Estimates for ideal, clean interfaces

Fm-3m HfN(100) on P63/mmc Er(10-11) by ML-r²SCAN+rVV10 -> work per unit area to separate the interface into two free surfaces 2.44 J/m²
cubic ThTe(110) deposited on cubic Mo3Ge(110) by ML-r²SCAN+rVV10 -> work per unit area to separate the interface into two free surfaces 3.33 J/m²
cubic NiSi2(110) deposited on tetragonal ZnGa2Se4(100) by ML-r²SCAN+rVV10 (remark: this method failed a lab check: work of separation) -> work per unit area to separate the interface into two free surfaces 0.39 J/m²
cubic YAg(110) deposited on cubic Ge(110) by ML-r²SCAN+rVV10 (remark: this method failed a lab check: work of separation) -> work per unit area to separate the interface into two free surfaces 2.42 J/m²
tetragonal BaO2(001) deposited on monoclinic SrNb2O6(010) by ML-r²SCAN+rVV10 -> work per unit area to separate the interface into two free surfaces 0.67 J/m²
hexagonal Zr(10-11) deposited on hexagonal WN(0001) by ML-r²SCAN+rVV10 -> work per unit area to separate the interface into two free surfaces 5.56 J/m²
tetragonal ScPO4(110) deposited on orthorhombic BeSiN2(100) by ML-r²SCAN+rVV10 -> work per unit area to separate the interface into two free surfaces 1.02 J/m²
orthorhombic YSi(001) deposited on orthorhombic MgGeN2(100) by ML-r²SCAN+rVV10 (remark: this method failed a lab check: work of separation) -> work per unit area to separate the interface into two free surfaces 2.4 J/m²